| Crystal | Symmetry | Functional | Interband ε_2 at 3 eV |
|---|---|---|---|
| Pt₄Pd₃Mg₂LaBa | Amm2 | ML-DFT (r2SCAN) | 12.1 |
| In₅Ge | I4/mcm | ML-DFT (r2SCAN) | 7.10 |
| TiS₄Pt | P6/mmm | ML-DFT (r2SCAN) | 8.5 |
| YIn2Ge2 | P-3m1 | ML-DFT (r2SCAN) | 20.0 |